# Surrogate-model predictions for possibly hypothetical materials (not simulated directly)

According to ML-r²SCAN, Ce2In2O7 (No. 62) (for T = 300 K) has a κ_lat without phonon-isotope scattering of 2.5 W/m·K.

At the ML-r²SCAN level, Al3RhSb2Te2 (No. 115) (temperature: 300) shows a direction-averaged phonon thermal conductivity of the isotopically pure crystal at 300 K from the Boltzmann transport equation with r2SCAN of 14 W/m·K.

At the ML-r²SCAN level, C4CoO4Rb (No. 15) shows a direction-averaged phonon thermal conductivity of the isotopically pure crystal at 300 K from the Boltzmann transport equation with r2SCAN of 0.7 W/m·K.

At the ML-r2SCAN+rVV10 level, AgBaBiCa (No. 216) (for T = 300 K) shows a κ_lat without phonon-isotope scattering of 0.8 W/m·K.

According to ML-r²SCAN, AuBa2P (No. 225) (temperature: 300) has a direction-averaged phonon thermal conductivity of the isotopically pure crystal at 300 K from the Boltzmann transport equation with r2SCAN of 1.2 W/m·K.

At the ML-r²SCAN level, KPbSb (Pnma) shows a direction-averaged phonon thermal conductivity of the isotopically pure crystal at 300 K from the Boltzmann transport equation with r2SCAN of 0.4 W/m·K.

According to ML-r²SCAN, RaSe3Si (No. 62) (for T = 300 K) has a κ_lat without phonon-isotope scattering of 0.9 W/m·K.

According to ML-r²SCAN, CaMgMn4Se8Sn2 (No. 111) (for T = 300 K) has a κ_lat without phonon-isotope scattering of 1.2 W/m·K.

At the ML-r²SCAN level, BaO6V2 (No. 162) (for T = 300 K) shows a κ_lat without phonon-isotope scattering of 2.5 W/m·K.

At the ML-r²SCAN level, Bi3Cu9Hg3S13Sn (No. 146) (temperature: 300) shows a direction-averaged phonon thermal conductivity of the isotopically pure crystal at 300 K from the Boltzmann transport equation with r2SCAN of 0.6 W/m·K.

According to ML-r²SCAN, CsSe (No. 2) (temperature: 300) has a direction-averaged phonon thermal conductivity of the isotopically pure crystal at 300 K from the Boltzmann transport equation with r2SCAN of 0.4 W/m·K.

According to ML-r2SCAN+rVV10, LuAlO3 (C2/m) (at 300 K) has a κ_lat without phonon-isotope scattering of 15 W/m·K.

According to ML-r2SCAN+rVV10, KLa2PTe2 (No. 164) (temperature: 300) has a direction-averaged phonon thermal conductivity of the isotopically pure crystal at 300 K from the Boltzmann transport equation with r2SCAN of 2.9 W/m·K.

According to ML-r2SCAN+rVV10, BaTe4Tm2 (No. 1) (for T = 300 K) has a κ_lat without phonon-isotope scattering of 1.2 W/m·K.

At the ML-r²SCAN level, O6P2Pd (No. 162) (for T = 300 K) shows a κ_lat without phonon-isotope scattering of 29 W/m·K.

According to ML-r2SCAN+rVV10, BaCaZnAs2 (Cmc21) (at 300 K) has a κ_lat without phonon-isotope scattering of 2.2 W/m·K.

At the ML-r²SCAN level, BiCsHgSe3 (No. 15) (temperature: 300) shows a direction-averaged phonon thermal conductivity of the isotopically pure crystal at 300 K from the Boltzmann transport equation with r2SCAN of 0.4 W/m·K.

According to ML-r2SCAN+U, Ca3Cr6Ni2O14 (No. 63) (for T = 300 K) has a κ_lat without phonon-isotope scattering of 12 W/m·K.

At the ML-r²SCAN level, Al3O14Si2Sr3Ta (No. 150) (temperature: 300) shows a direction-averaged phonon thermal conductivity of the isotopically pure crystal at 300 K from the Boltzmann transport equation with r2SCAN of 2.8 W/m·K.

According to ML-r²SCAN, Al3BC3 (No. 185) (for T = 300 K) has a κ_lat without phonon-isotope scattering of 50 W/m·K.

At the ML-r2SCAN+rVV10 level, AgAs14Ga8Li7Sb2Zn8 (No. 26) shows a direction-averaged phonon thermal conductivity of the isotopically pure crystal at 300 K from the Boltzmann transport equation with r2SCAN of 1.8 W/m·K.

According to ML-r²SCAN, BGa3Li2N2O4 (No. 119) (for T = 300 K) has a κ_lat without phonon-isotope scattering of 27 W/m·K.

At the ML-r²SCAN level, O6PtV2 (No. 136) (temperature: 300) shows a direction-averaged phonon thermal conductivity of the isotopically pure crystal at 300 K from the Boltzmann transport equation with r2SCAN of 11 W/m·K.

At the ML-r2SCAN+rVV10 level, HgCd4S5 (R3m) shows a direction-averaged phonon thermal conductivity of the isotopically pure crystal at 300 K from the Boltzmann transport equation with r2SCAN of 2.1 W/m·K.